## Fe5GaB2 in I4/mcm, V_B^×, B-rich
ML-r²SCAN results
unrelaxed formation energy E_f: 1.51 eV

## SiNb3S6 in P63/mcm, neutral S vacancy, S-rich
ML-r²SCAN results
unrelaxed formation energy E_f: 3.61 eV

## Pb3Al2O6 in I4/mmm, V_O^×, O-rich
ML-r²SCAN results
unrelaxed formation energy E_f: 4.98 eV

## Cu4P6ON12 in I-43m, V_Cu^×, Cu-rich
ML-r²SCAN results
unrelaxed formation energy E_f: 1.98 eV

## Cs4Sr5Sn2Te10 in P-43m, V_Cs^×, Cs-rich
ML-r2SCAN+rVV10 results
unrelaxed formation energy E_f: 2.30 eV

## As3PdO7 in P-1, V_O^×, O-rich
ML-r²SCAN results
unrelaxed formation energy E_f: 3.07 eV

## ScAl3 (scandium trialuminide) in Pm-3m, V_Al^×, Al-rich
ML-r²SCAN results
unrelaxed formation energy E_f: 1.69 eV

## Sr5Y2Bi11 in P3m1, V_Sr^×, Sr-rich
ML-r2SCAN+rVV10 results
unrelaxed formation energy E_f: 3.45 eV

## La2MoRh3Si4 in P-4m2, V_Rh^×, Rh-rich
ML-r²SCAN results
unrelaxed formation energy E_f: 3.09 eV

## Ta2Se3 in P2_1/m, V_Ta^×, Ta-rich
ML-r²SCAN results
unrelaxed formation energy E_f: 2.01 eV

## Y2Pd2Sn in P4/mbm, V_Pd^×, Pd-rich
ML-r²SCAN results
unrelaxed formation energy E_f: 1.71 eV

## C6H8K2O8 in P2_1/c, V_K^×, K-rich
ML-r²SCAN results
unrelaxed formation energy E_f: 5.9 eV

## Ca5Mg3Se6S2 in Cm, V_Ca^×, Ca-rich
ML-r2SCAN+rVV10 results
unrelaxed formation energy E_f: 7.3 eV

## Zr3Co in Cmcm, neutral Co vacancy, Co-rich
ML-r²SCAN results
unrelaxed formation energy E_f: 1.40 eV

## PrSmS3 in F-43m, neutral S vacancy, S-rich
ML-r2SCAN+rVV10 results
unrelaxed formation energy E_f: 4.45 eV

## Sc2AgS in Cmcm, V_Sc^×, Sc-rich
ML-r2SCAN+rVV10 results
unrelaxed formation energy E_f: 2.37 eV

## Sr2BN2Br in Pnma, V_Sr^×, Sr-rich
ML-r²SCAN results
unrelaxed formation energy E_f: 7.6 eV

## Mg4GaSn3Bi3Pd15Au in P4/mmm, V_Bi^×, Bi-rich
ML-r²SCAN results
unrelaxed formation energy E_f: 1.47 eV

## BaCaPdO3 in C2/m, V_O^×, O-rich
ML-r²SCAN results
unrelaxed formation energy E_f: 3.57 eV

## TiRu7O16 in Immm, V_Ru^×, Ru-rich
ML-r²SCAN results
unrelaxed formation energy E_f: 5.9 eV

## Hf6Mn2Se9S3 in P-3m1, neutral Se vacancy, Se-rich
ML-r²SCAN results
unrelaxed formation energy E_f: 3.84 eV

## RuS2 in Pa-3, neutral Ru vacancy, Ru-rich
ML-r²SCAN results
unrelaxed formation energy E_f: 3.46 eV

## C14H12RhY5O8 in Aea2, neutral H vacancy, H-rich
ML-r2SCAN+rVV10 results
unrelaxed formation energy E_f: 1.98 eV

## ordered In0.25Al0.75As in Pnnm, V_In^×, In-rich
ML-r2SCAN+rVV10 results
unrelaxed formation energy E_f: 4.22 eV

## HfCu2 in Pnma, V_Cu^×, Cu-rich
ML-r²SCAN results
unrelaxed formation energy E_f: 1.44 eV

## Ca3CuIrO6 in C2/c, V_O^×, O-rich
ML-r²SCAN results
unrelaxed formation energy E_f: 4.09 eV

## Ta3B4 in Immm, V_B^×, B-rich
ML-r²SCAN results
unrelaxed formation energy E_f: 0.96 eV

## LiHgGaF6 in P-31c, neutral Li vacancy, Li-rich
ML-r2SCAN+rVV10 results
unrelaxed formation energy E_f: 7.5 eV

## Al4Nd6O15 in R3, V_Al^×, Al-rich
ML-r²SCAN results
unrelaxed formation energy E_f: 13.4 eV

## YCr3B2 in P6/mmm, V_Cr^×, Cr-rich
ML-r²SCAN results
unrelaxed formation energy E_f: 1.99 eV

## Sr2TmSbO6 in I4/m, V_Sr^×, Sr-rich
ML-r²SCAN results
unrelaxed formation energy E_f: 10.7 eV

## SrNi2O3 in Pmmn, neutral O vacancy, O-rich
ML-r²SCAN results
unrelaxed formation energy E_f: 4.41 eV